# Estimates from a network trained on simulations for materials that may not exist (not first-principles results)

ML-r²SCAN+rVV10 predicts that the Pb3As2S6 bilayer (remark: this method failed a lab check) has a work of separation of 0.346 J/m².
ML-r²SCAN+rVV10 gives the Ta2AgS4 bilayer (remark: this method failed a lab check) a work of separation of 0.404 J/m².
ML-r²SCAN+rVV10 gives the Sn2Bi2S5 bilayer (remark: this method failed a lab check) a work of separation of 0.293 J/m².
ML-r²SCAN+rVV10 gives the GeTe bilayer (remark: this method failed a lab check) a work of separation of 0.343 J/m².
ML-r²SCAN+rVV10 gives the LiInP2Se6 bilayer (remark: this method failed a lab check) a work of separation of 0.246 J/m².
ML-r²SCAN+rVV10 predicts that the YHf2Se bilayer (remark: this method failed a lab check) has a work of separation of 0.442 J/m².
ML-r²SCAN+rVV10 predicts that the CuI bilayer (remark: this method failed a lab check) has a work of separation of 0.255 J/m².
ML-r²SCAN+rVV10 predicts that the ZrF4 bilayer (remark: this method failed a lab check) has a work of separation of 0.452 J/m².
ML-r²SCAN+rVV10 predicts that the TaCrS4 bilayer (remark: this method failed a lab check) has a work of separation of 0.324 J/m².
ML-r²SCAN+rVV10 predicts that the AgZr2O4(OH) bilayer (remark: this method failed a lab check) has a work of separation of 0.534 J/m².
ML-r²SCAN+rVV10 gives bilayer YSe3 (remark: this method failed a lab check) a work of separation of 0.372 J/m².
ML-r²SCAN+rVV10 gives bilayer Sb4Te3Se3 (remark: this method failed a lab check) a work of separation of 0.310 J/m².
ML-r²SCAN+rVV10 gives bilayer LiB(OH)4 (remark: this method failed a lab check) a work of separation of 0.574 J/m².
ML-r²SCAN+rVV10 predicts that the ZrNbSe4 bilayer (remark: this method failed a lab check) has a work of separation of 0.339 J/m².
ML-r²SCAN+rVV10 predicts that the CoAsS bilayer (remark: this method failed a lab check) has a work of separation of 0.501 J/m².
ML-r²SCAN+rVV10 predicts that the PbO bilayer (remark: this method failed a lab check) has a work of separation of 0.352 J/m².